* MgFe4CoO8 (Pnc2), temperature: 300: ML-r2SCAN mean lattice thermal conductivity with one isotope of each element at 300 K by the Boltzmann equation in r2SCAN 15 W/(m K)
* Sr2VO4Cl (Pbcm), at 300 K: ML-r2SCAN isotopically pure lattice thermal conductivity 1.9 W/(m K)
* Cs$_{4}$Rb$_{2}$CuSi$_{2}$O$_{8}$ (P4$_{2}$/mnm, No. 136), temperature: 300 K: ML-r2SCAN isotopically pure lattice thermal conductivity 0.8 W/(m K)
* Cs3CaZrPa3Se12 (Pmm2), at 300 K: ML-r2SCAN isotopically pure lattice thermal conductivity 0.7 W/(m K)
* GdTaO$_{4}$ (Cmc2$_{1}$, No. 36), temperature: 300 K: ML-r2SCAN isotopically pure lattice thermal conductivity 3 W/(m K)
* Ga$_{6}$SeO$_{12}$ (P6, No. 168), temperature: 300: ML-r2SCAN mean lattice thermal conductivity with one isotope of each element at 300 K by the Boltzmann equation in r2SCAN 7 W/(m K)
* NaBeN (P63/mmc): ML-r2SCAN+rVV10 mean lattice thermal conductivity with one isotope of each element at 300 K by the Boltzmann equation in r2SCAN 45 W/(m K)
* KGa$_{3}$Sb$_{2}$Se$_{2}$ (P$\bar{4}$m2, No. 115), temperature: 300 K: ML-r2SCAN+rVV10 isotopically pure lattice thermal conductivity 3 W/(m K)
* Sn$_{2}$TeS (Cm, No. 8): ML-r2SCAN+D4 mean lattice thermal conductivity with one isotope of each element at 300 K by the Boltzmann equation in r2SCAN 1.2 W/(m K)
* NaSr$_{2}$Fe$_{2}$N$_{3}$ (P$\bar{1}$, No. 2), temperature: 300 K: ML-r2SCAN isotopically pure lattice thermal conductivity 5 W/(m K)
* Zn6HfO8 (Fm-3m): ML-r2SCAN mean lattice thermal conductivity with one isotope of each element at 300 K by the Boltzmann equation in r2SCAN 3.2 W/(m K)
* Rb$_{7}$Fe$_{14}$BTe$_{22}$ (P1, No. 1): ML-r2SCAN+rVV10 mean lattice thermal conductivity with one isotope of each element at 300 K by the Boltzmann equation in r2SCAN 0.3 W/(m K)
* ZrAl$_{4}$C$_{4}$ (P6$_{3}$mc, No. 186), temperature: 300: ML-r2SCAN mean lattice thermal conductivity with one isotope of each element at 300 K by the Boltzmann equation in r2SCAN 20 W/(m K)
* GeSiS$_{3}$ (P2$_{1}$, No. 4), temperature: 300: ML-r2SCAN+rVV10 mean lattice thermal conductivity with one isotope of each element at 300 K by the Boltzmann equation in r2SCAN 2.7 W/(m K)
* AgAl$_{2}$Cr$_{3}$S$_{8}$ (P$\bar{1}$, No. 2), temperature: 300 K: ML-r2SCAN isotopically pure lattice thermal conductivity 4 W/(m K)
* Ca$_{3}$As$_{2}$ (C2/m, No. 12), temperature: 300: ML-r2SCAN mean lattice thermal conductivity with one isotope of each element at 300 K by the Boltzmann equation in r2SCAN 1.5 W/(m K)